Estimates, from a fitted model

# ML-estimated highest Γ-point phonon frequency [wavenumbers]; ML-estimated coefficient of thermal conductivity [W/(m K)]; ML-estimated melting temperature [kelvins]; ML-estimated heat of formation [eV/atom]
Sr3Fe3Cu6O16 = 650 2.68 1364 -1.59
YFe3(BO3)4 (yttrium iron borate) [R32] = 1300 6.3 1483 -2.48
Gd2Lu6Mn6Pd3S27 = 380 1.48 1363 -1.44
Ga3Se4 [R-3m] = 300 2.89 1187 -0.81
RbAlZn2SiO6 = 1000 2.66 1584 -2.62
Ni0.9Co0.1 = 290 127 1693 -0.03
SrMg0.89Fe0.11SiO4 = 990 2.32 1832 -3.26
AlAs0.7Sb0.3 = 370 22.8 1614 -0.48
Tl2FeSiS4 = 560 0.81 1037 -0.66
CuInSiS4 = 530 1.70 1239 -0.73
Mg0.94Cu0.06SO4 = 1300 4.18 1147 -2.15
Cu2CdWO6 = 870 2.18 1454 -1.49
Cd0.28Zn0.72Se = 220 3.71 1521 -0.81
CuGeO2 = 810 5.4 1180 -1.30
Ca3CuPtO6 [C2/c] = 660 2.02 1818 -2.19
ZnGe0.02O0.98 = 560 25.0 2075 -1.81